However they are worded, all statements below give machine-learned estimates of the named method's results, not calculations or measurements. Some random noise has been added.

Surrogate HSE06 | a H substitutional on O next to interstitial Ta in C-type yttrium(III) oxide | binding energy (positive if they attract) (between neutral defects) | about 1.3 eV
Evaluating the relaxed work of adhesion for Pb(111) on ZrO₂(-111) (baddeleyite type) with 6.8 Cl atoms per square nanometre where the two meet (remark: this method failed a lab check: a work of adhesion's change between two substrates) with surrogate r2SCAN+rVV10 gives 0.85 J/m².
Entry for O<sub>i</sub>-Hf<sub>i</sub> in hexagonal lanthanum oxide: surrogate HSE06 binding energy (positive if they attract) (between neutral defects) = about 4.6 eV.
We report the surrogate r2SCAN+rVV10 work of separation (relaxed, with the impurity staying on whichever surface gives the lower energy) for NiAl(110) on WSi-terminated W5Si3-type W₅Si₃(110) with an amount of F equivalent to 0.79 ML between them (remark: this method has passed no lab check, and failed one on pairs that react) as 0.72 J/m².
With surrogate HSE06, the pair binding energy for neutral defects (energy cost of separating the pair) for Ba on C's site next to Cr on C's site in C (Fd-3m) is about 3.4 eV.
In the case of H at an interstitial site located at the Ge(110)/GdSi boundary (remark: an idealized interface), the dopant segregation energy (best interface site relative to the semiconductor interior, negative if the interface is preferred) from surrogate r²SCAN is -1.1 eV.
